Approximate values: calculated results with some random noise added.

If approximate HSE06 with spin–orbit coupling is used for the GaAs₀.₁₈₇₅P₀.₆₂₅Sb₀.₁₈₇₅/Al₀.₄₃₇₅Ga₀.₅₆₂₅P₀.₆₂₅Sb₀.₃₇₅ interface (substrate: GaAs(001)), the resulting ΔE_v (GaAs₀.₁₈₇₅P₀.₆₂₅Sb₀.₁₈₇₅ relative to Al₀.₄₃₇₅Ga₀.₅₆₂₅P₀.₆₂₅Sb₀.₃₇₅) is -0.15 eV.
Approximate HSE06 with spin–orbit coupling puts the ΔE_v (Ge relative to Al₀.₄₃₇₅Ga₀.₅₆₂₅As) for Ge/Al0.4375Ga0.5625As on GaAs(110) at about 0.81 eV.
Result for Al0.5Ga0.5Sb/Al0.9375Ga0.0625Sb on GaSb(001), approximate HSE06 with spin–orbit coupling level, ΔE_v (Al₀.₅Ga₀.₅Sb relative to Al₀.₉₃₇₅Ga₀.₀₆₂₅Sb): 0.13 eV.
The approximate HSE06 with spin–orbit coupling number for the ΔE_v (In₀.₅₆₂₅Ga₀.₄₃₇₅As₀.₇₅P₀.₂₅ relative to In₀.₃₁₂₅Ga₀.₆₈₇₅As) of the In₀.₅₆₂₅Ga₀.₄₃₇₅As₀.₇₅P₀.₂₅/InGaAs (In content 31.25%) interface (substrate: GaP₀.₄₃₇₅Sb₀.₅₆₂₅(001)) is -0.1 eV.
Approximate dielectric-dependent hybrid with spin–orbit coupling predicts the ΔE_v (β-Al₀.₅Ga₁.₅O₃ relative to β-Al₁.₂₅In₀.₂₅Ga₀.₅O₃) for the β-(Al₀.₂₅Ga₀.₇₅)₂O₃/β-Al₁.₂₅In₀.₂₅Ga₀.₅O₃ interface (substrate: β-Ga₂O₃(010)) (remark: this method failed a lab check: barrier for holes) to be 0.19 eV.
For reference, the approximate HSE06 with spin–orbit coupling ΔE_v (In₀.₀₆₂₅Al₀.₉₃₇₅N relative to In₀.₂₅Al₀.₅₆₂₅Ga₀.₁₈₇₅N) for the InAlN (In content 6.25%)/In₀.₂₅Al₀.₅₆₂₅Ga₀.₁₈₇₅N interface (substrate: GaN(0001)) (remark: this method failed a lab check: barrier for holes) is -0.6 eV.
For the β-Ga₂O₃/β-Al₁.₂₅In₀.₅Ga₀.₂₅O₃ interface (substrate: β-Al₀.₅Ga₁.₅O₃(010)) (remark: this method failed a lab check: barrier for holes), the approximate dielectric-dependent hybrid with spin–orbit coupling ΔE_v (β-Ga₂O₃ relative to β-Al₁.₂₅In₀.₅Ga₀.₂₅O₃) is about 0.08 eV.
The entry for In0.625Ga0.375As0.875P0.125/In0.5Ga0.5As on In0.5625Al0.4375As(110) records the approximate HSE06 with spin–orbit coupling ΔE_v (In₀.₆₂₅Ga₀.₃₇₅As₀.₈₇₅P₀.₁₂₅ relative to In₀.₅Ga₀.₅As) as about -0.07 eV.
